Estimates, from a fitted model

Table. ML-estimated room-temperature thermal conductivity [W/(m K)].
Cs2NaBiBr6, 0.309
MnAsS$_{3}$, 2.80
BePt10P3, 13.6
Ti$_{5}$CuBi$_{3}$, 4.94
Rb$_{3}$NbSe$_{4}$, 0.79
KDy(TeO$_{4}$)$_{2}$, 2.70
FeB$_{2}$S$_{4}$, 5.7
Te$_{0.1}$Si$_{2.9}$Fe$_{5}$, 4.50
Cu$_{3}$NbS$_{3.92}$Se$_{0.08}$, 3.80
Ba$_{3}$P$_{2}$Te$_{6}$, 0.84
AgTa$_{3}$H$_{2}$O$_{9}$ (P-1), 1.55
CsGe$_{3}$Br$_{7}$, 0.413
Cu$_{2}$SiP$_{6}$, 5.5
Cd3N2Cl3F5, 0.99
Rb2CdBr4, 0.68
Cs$_{5}$Fe$_{3}$Cl$_{14}$, 0.97